compound & space group & case & theory & result \\
\hline
ZrIrGa$_4$ & Cmcm & - & ML-DFT (r2SCAN) & real relative permittivity (n² − k²) at 633 nm 3.2 \\
CdAlSbSe & P1 & absolute temperature 300 K & ML-DFT (r2SCAN) & cutoff frequency for 50% of the phonon heat transport 29.1 cm^-1 \\